Machine-learning estimates, not calculations

1. rutile GeO2 [P42/mnm], nearest-neighbour configuration of the Zn-on-Ge substitution and the K interstitial: ML-HSE06 binding energy (Fermi level at the valence band's top) 0.28 eV
2. InGaZnO4 [P2/m], Ge on Zn's site next to Si on Ga's site, an ordered alloy: ML-HSE06 binding energy of the +3 complex -0.62 eV
3. CuAu-I ordered InGaAs2 [P-4m2], substitutional Lu on the In sublattice beside an Ag atom occupying an In site, an ordered alloy: surrogate HSE06 complex binding energy, Ag_In(0) + Lu_In(0) → Ag_In–Lu_In(0) 0.01 eV
4. hexagonal La2O3, Cu_La-Na_i complex: ML-HSE06 binding energy (positive if they attract) (Cu_La(-1) + Na_i(+1) → Cu_La–Na_i(0)) 0.91 eV
5. zinc-blende GaAs [F-43m], nearest-neighbor pair of an extra, interstitial F atom and a Na_Ga substitution: ML-predicted HSE06 neutral-state association energy 1.24 eV
6. 4H-SiC [P63mc], Sn on Si's site next to interstitial F: ML-HSE06 Fermi-level-dependent binding energy at the conduction band's bottom 0.19 eV
7. wurtzite GaN, N at an interstitial site as a nearest neighbour of Sn at a site normally held by Ga: ML-estimated HSE06 neutral complex dissociation energy 1.28 eV
8. cubic BN, Na interstitial beside Sn on the B site: ML-predicted HSE06 binding energy for E_F pinned at the conduction band's bottom 1.98 eV
9. monoclinic HfO2 [P21/c], nearest-neighbor pair of Nb in place of one Hf atom and substitutional Fe on the Hf sublattice: ML-HSE06 charge-neutral pair binding energy 2.94 eV
10. quartz (SiO2) [P3221], substitutional Cd on the Si site paired with an interstitial Cu atom at nearest-neighbour distance: surrogate HSE06 binding energy (Fermi level at the conduction band's bottom) -0.18 eV
11. α-Al2O3, Ag replacing an Al atom paired with a Mn_i interstitial: surrogate HSE06 energy lowering upon pairing, Ag_Al(-2) + Mn_i(0) → Ag_Al–Mn_i(-2) 0.54 eV
12. c-In2O3, substitutional Hf on the In site and S occupying one O site on neighbouring sites: estimated HSE06 reaction energy gain for Hf_In(+1) + S_O(0) → Hf_In–S_O(+1) -0.27 eV
13. HfZrO4 [Pc], W atom occupying a Hf site beside Al on the Hf site, an ordered alloy: ML-HSE06 fixed-charge binding energy for Al_Hf(-1) + W_Hf(-4) → Al_Hf–W_Hf(-5) -0.2 eV
14. wurtzite AlN, O on N's site next to interstitial Mn: ML-HSE06 stabilization energy of the pair in O_N(+1) + Mn_i(+1) → O_N–Mn_i(+2) -0.55 eV
15. monoclinic ZrO2, Al on Zr's site next to a vacancy of Zr: estimated HSE06 binding energy of the neutral pair 1.09 eV
16. C-type Y2O3, nearest-neighbor pair of the yttrium vacancy and a lutetium atom occupying an yttrium site: ML-predicted HSE06 binding energy (positive if they attract) (Lu_Y(0) + v_Y(-3) → Lu_Y–v_Y(-3)) 0.07 eV
17. cubic InP [F-43m], P monovacancy and the Fe_i defect on neighbouring sites: ML-estimated HSE06 binding energy (positive if they attract) (v_P(-1) + Fe_i(0) → v_P–Fe_i(-1)) 1.11 eV
18. zinc-blende GaSb [F-43m], carbon at a gallium site next to a Mo_Ga substitution: ML-estimated HSE06 binding energy of the complex formed via C_Ga(-1) + Mo_Ga(0) → C_Ga–Mo_Ga(-1) 0.34 eV
19. anatase TiO2, nearest-neighbour pair of one C atom in place of a host O atom and Mg substituting for Ti: ML-predicted HSE06 complex binding energy, C_O(+1) + Mg_Ti(-2) → C_O–Mg_Ti(-1) 0.27 eV
20. molybdenite (MoS2) [P63/mmc], complex of substitutional W on the Mo sublattice and substitutional Zn on the Mo sublattice: ML-HSE06 binding energy for W_Mo(0) + Zn_Mo(-1) → W_Mo–Zn_Mo(-1) 0 eV
21. α-SnO [P4/nmm], substitutional carbon on the oxygen sublattice paired with a carbon interstitial: estimated HSE06 binding energy at E_F = mid-gap 1.73 eV
22. diamond, complex of a N atom occupying a C site and an extra, interstitial Mn atom: estimated HSE06 binding energy associated with N_C(0) + Mn_i(0) → N_C–Mn_i(0) 3.78 eV
23. silicon, nearest-neighbour pair of a single Br atom replacing Si and substitutional Al on the Si site: ML-HSE06 Fermi-level-dependent binding energy at the conduction band's bottom 1.09 eV
24. wurtzite ZnO, complex of the Ga_Zn substitutional defect and one F atom in an interstitial position at nearest-neighbour separation: surrogate HSE06 energy lowering upon pairing, Ga_Zn(+1) + F_i(0) → Ga_Zn–F_i(+1) 0.06 eV